Estimates, from a fitted model

For each compound: ML-estimated bandgap [electron volts]; ML-estimated static dielectric constant; ML-estimated modulus of rigidity [GPa]; ML-estimated mean atomic volume [Å^3]; ML-estimated melting point [K]
Ga0.06Al0.94N | 5.84 9.2 128 10.52 2500
Sr3As2 | 1.17 16.1 20.4 32.3 1800
SiSbSe3 | 1.18 26.9 14.8 26.5 890
Sr0.9Ba0.1PSe3 [#14] | 2.78 10.5 15.5 27.0 1100
Nd2NCl2.8Br0.2 | 3.49 12.5 24.9 23.5 1300
zinc manganese sulfide (Zn0.84Mn0.16S) [#216] | 3.50 9.0 29.3 20.0 1600
mercury gallium indium selenide (HgGa1.9In0.1Se4) | 1.91 12.5 20.9 25.4 1200
Sn0.36As4Pb8.64S15 | 1.59 50 13.6 25.4 870
Zn0.9Sb0.1O2 | 3.64 10.1 40.9 11.63 1200
gallium copper sulfide (Ga1.28Cu0.72S2.5) | 2.06 9.6 31.1 19.64 1300
Tl0.025Na0.475GeSn1.75S4 | 1.99 23.6 14.7 24.8 880
Ce2HfZn3Cr6S17 | 1.06 15.4 38.6 19.13 1600
cesium sodium palladium bromide (Cs1.84Na0.16PdBr6) [#225] | 1.53 7.0 6.1 33.0 710
BLa2N3 | 2.96 22.6 56 14.66 1900
CuFeMgLi6Br12 | 2.07 7.3 10.4 24.1 680
Tl2PdF6 | 2.35 8.7 11.4 16.79 730
K2Dy1.25Nd0.75Ti3O10 | 3.33 65 73 12.88 1800
Bi0.4As0.6SF | 2.14 40.2 16.3 19.95 700
Cs6Sn3Rh2F24 | 3.16 5.8 13.5 18.19 870
LaAgS3 | 1.84 17.9 25.1 22.0 1300
LiCu3TiSe1.6Te2.4 | 1.38 9.5 18.0 23.0 1100
barium samarium indium oxide (Ba2SmInO5) | 3.78 18.4 45.0 17.55 2000
Fe0.92Y0.08CN2 | 2.07 11.5 47.7 11.34 1300
praseodymium yttrium oxide (PrYO3) | 5.32 23.2 70 14.81 2400
rubidium indium telluride (RbInTe2) | 1.88 9.8 11.0 36.9 1000
mercury neodymium indium telluride (Hg3NdInTe6) [#167] | 0.82 21.4 14.3 32.0 970
SeI [#14] | 1.80 7.3 6.0 35.8 380
Cu2WSiO7 | 2.90 9.4 46.3 12.10 1500
K4Ni0.92Pb0.08TeO6 | 2.65 8.4 24.7 16.11 1300
InH6C2TeBr3 [#62] | 2.47 5.8 4.90 18.46 430
BaKB3O6 | 5.33 6.5 18.4 13.50 1200